LaCo2In5 [Immm] was studied in ML-r²SCAN, where its incompressibility equals 69 GPa.
BaAc6Zn6RuAu9 [P4/mmm] was studied in ML-r²SCAN, where its plasma frequency equals 3.88 eV.
Within ML-r²SCAN, a (11$\bar{2}$0) slab of rhombohedral K$_{2}$Pb(SeO$_{3}$)$_{2}$ [R$\bar{3}$m] is found to have an E$_{vac}$ − E$_{VBM}$ of 5.70 eV.
triclinic Rb$_{6}$Be$_{8}$O$_{11}$ [P$\bar{1}$] was studied in ML-r²SCAN, where its G equals 20.9 GPa.
Within ML-r²SCAN, crystalline TcCd on amorphous HfO2 (remark: a learned potential made the glass) is found to have a work of adhesion W$_{ad}$ for rigid separation of 1.10 J m⁻².
RbCeAuTe3 [Cmcm] was studied in ML-r2SCAN+rVV10, where its predicted band-gap energy equals 0.48 eV.
Within ML-r²SCAN, calcite-type CoCO$_{3}$ is found to have a predicted band-gap energy of 1.58 eV.
Within ML-r2SCAN+rVV10, Ac2VO4(AsO4) [I-4m2] is found to have a predicted band-gap energy of 3.92 eV.